Surrogate-model predictions for possibly hypothetical materials (not first-principles results).

With ML-r2SCAN meta-GGA, we obtain for Tl2Cu2GeTe4 (Fmm2) a ΔE$_{f}$ of -0.2 eV per atom.
Calculations on the (111) surface of Re2Ir (Cmcm) with ML-r2SCAN meta-GGA yield a DFT-r2SCAN adsorption energy of atomic hydrogen of -0.8 eV.
Calculations on Tc$_{2}$RuO$_{6}$ (P4$_{2}$/mnm) with ML-DFT (PBEsol) yield a modulus of rigidity (G) of 100 GPa.
With ML-r2SCAN meta-GGA, we obtain for amorphous Ag15Ge27Si12S46 (remark: a learned potential made the glass) a low-frequency dielectric constant of 16.
With ML-r2SCAN meta-GGA, we obtain for Na4WO5 (P21/c) (at 300 K) a monoisotopic lattice thermal conductivity of 2.5 W/m·K.
With ML-r2SCAN meta-GGA, we obtain for Na$_{3}$PO$_{4}$ (I-42m) (remark: without LO-TO splitting) a highest phonon wavenumber at q = 0 (without LO–TO splitting) of 997 cm⁻¹.
With ML-r2SCAN+rVV10 with HSE06 band edges, we obtain for a film of Cr (110) on Zr-terminated CaZrO$_{3}$ (010) (orthorhombic perovskite type) an n-type Schottky barrier of 1.6 eV.
With ML-r2SCAN meta-GGA, we obtain for Al$_{3}$Ru (P4$_{2}$/mnm) (T/K = 300) a monoisotopic lattice thermal conductivity of 7 W/m·K.